Machine-learning estimates, not calculations

crystalline InGaZnO4, with Ga and Zn ordered in rows, Si substituting for Ga immediately neighbouring a single S atom replacing O
functional: estimated HSE06
remark: shallow levels aren't counted
thermodynamic charge transition level (+3/+1) from the valence band: 0.7 eV

SiGe, ordered as zinc blende (the real alloy is random), nearest-neighbor pair of an extra, interstitial Li atom and Mg on the Si site
functional: estimated HSE06
binding energy of the pair in charge state 0: 0.6 eV

zircon, ZrSiO4, complex of cadmium replacing a zirconium atom and rhenium substituting for silicon
functional: ML-HSE06
remark: shallow levels aren't counted
ε(+2/+1) above the valence band maximum: 0.21 eV

alpha-quartz GeO2 (P3121), first-neighbour pair formed by Ga at a site normally held by Ge and substitutional Nb on the Ge site
functional: ML-predicted HSE06
binding energy in the neutral charge state: 4.25 eV

zincite (ZnO), O on the Zn sublattice as a nearest neighbour of Sn at a site normally held by Zn
functional: ML-estimated HSE06
defect-pair binding energy for O_Zn(-1) + Sn_Zn(+1) → O_Zn–Sn_Zn(0): 2.32 eV

zircon-type HfSiO4, Lu on Hf's site next to Mg on Hf's site
functional: estimated HSE06
remark: shallow levels aren't counted
-2/-3 transition level relative to the CBM (downward): 5.75 eV

cubic Sc2O3 (Ia-3), extra, interstitial H atom beside C in place of one O atom
functional: ML-predicted HSE06
pair binding energy at total charge +3: 1.28 eV

m-ZrO2, complex of W at a Zr site and interstitial Cr
functional: ML-HSE06
reaction energy gain for W_Zr(+1) + Cr_i(+1) → W_Zr–Cr_i(+2): 0.32 eV

4H-SiC, beryllium atom occupying a carbon site next to a manganese interstitial
functional: ML-HSE06
pair binding energy for a Fermi level at mid-gap: 2.85 eV

LaAlO3 (R-3c), Hf migration by the interstitial mechanism, rhombohedral, charge +2
functional: ML-predicted r2SCAN
rate-limiting migration barrier: 1.79 eV

rock-salt MgO, Nb on Mg's site next to Sn on Mg's site
functional: surrogate HSE06
remark: shallow levels aren't counted
energy of the +5/+4 transition above the valence band top: 1.75 eV

bulk hexagonal BN, complex of Si substituting for B and one N atom in place of a host B atom at nearest-neighbour separation
functional: ML-HSE06
complex binding energy, N_B(0) + Si_B(-1) → N_B–Si_B(-1): 1.35 eV

bromellite (BeO), Li substituting for Be paired with a Fe interstitial
functional: ML-estimated HSE06
complex binding energy for total charge 0: 1.1 eV

Si3N4, interstitial Pd in charge state +2, β-phase
functional: surrogate r2SCAN
migration barrier: 0.37 eV

zinc-blende CdTe (F-43m), interstitial Na beside Br on the Te site
functional: ML-predicted HSE06
pair binding energy (Br_Te(+1) + Na_i(+1) + 2 e⁻ → Br_Te–Na_i(0)): -0.02 eV

sapphire (Al2O3), Fe_Al-Li_i complex
functional: estimated HSE06
pair binding energy at total charge +3: -0.79 eV